- amorphous Si78Mg15Y7 oxynitride with 9% N: an ML model of a learned potential density 2.60 g/cc
- amorphous Ge25S37Se38: an ML model of a learned potential density 3.12 g/cc
- glassy silicon titanium yttrium oxynitride (Si0.49Ti0.47Y0.04O1.053N0.618): an ML model of a learned potential density 3.53 g/cc
- amorphous Si61Ti31Y8 oxynitride with 35% N: an ML model of a learned potential density 3.30 g/cc
- amorphous Sr75As25 oxynitride with 34% N: an ML model of a learned potential density 4.32 g/cc
- glassy Mg0.63Al0.32Si0.05O1.21: an ML model of a learned potential density 2.89 g/cc
- amorphous Al72La24Si4 oxide: an ML model of a learned potential density 3.92 g/cc
- glassy Te0.65Si0.21As0.14: an ML model of a learned potential density 4.69 g/cc